SrCaMg2In2 (I4/mmm); ML-r²SCAN; absorption of a small sphere in water (700 to 1350 nm) 5.35 μm²/μm³
Sr2Ag3LiSn4 (P-4m2, No. 115); ML-r²SCAN; estimated band gap with spin-orbit coupling 0.00 eV
PtGaAl4 (I41/amd); ML-r²SCAN; daylight through a 10 nm film 24.0 %
SrIr12B6 (R-3m, No. 166); ML-r²SCAN; spin polarisation of current 14 %
MgIr2O4 (Fd-3m, No. 227); ML-r²SCAN; mean sound speed 2.56 km/s
Al4As3P (P-43m, No. 215); ML-r2SCAN+rVV10 and r2SCAN; electron polaron binding 13 meV
Mg5Zn5As2Pt12 (P-31m, No. 162); ML-r²SCAN; resistivity times mean free path along worst axis 26.1 ×10⁻¹⁶ Ω m²
Ca2AsN3 (Cmc2_1, No. 36); ML-r²SCAN; largest longitudinal g 133 mV m/N
Ge3O2F5 (Cm); ML-r2SCAN+U; widest phonon gap 90 cm-1
Zn3Cd3Cu2Ag (I4/mmm, No. 139); ML-r²SCAN; largest atomic moment 0.202 μB
Al22In7GaP30 (P-421c); ML-r2SCAN+rVV10; vibrational free energy (600 K) -80 meV/atom
HfNb3Mo2 (P4/mmm); ML-r²SCAN; reflectance (450 nm) 56.1 %